Neural-network predictions for possibly hypothetical materials:

formula  space group  system  theory  IP [eV]
(011)-oriented triclinic O8SrV2Zn2 surface  P-1, No. 2  from the bulk band edges  ML-hybrid DFT (HSE06)  8.06
Sr2ZnZr2O7  P-421m  (100) surface, from the bulk band edges  ML-DFT (r2SCAN)  5.79
(102)-oriented orthorhombic BiCdPTe surface  I2_12_12_1, No. 24  from the bulk band edges  ML-DFT (r2SCAN)  4.97
(11-2)-oriented monoclinic Al5CuGaSe16W4 surface  Cm, No. 8  from the bulk band edges  ML-r2SCAN+rVV10  5.18
BaZnS2  Pnma  (100) surface, from the bulk band edges  ML-r2SCAN+rVV10  5.31
Bi4Ti3O12  R-3  (0001) surface, from the bulk band edges  ML-hybrid DFT (HSE06)  5.89
(0001)-oriented trigonal InS3Si surface  P-31m, No. 162  from the bulk band edges  ML-hybrid DFT (HSE06)  6.72
Ca2GeO4  P21/c  (010) surface, from the bulk band edges  ML-hybrid DFT (HSE06)  6.95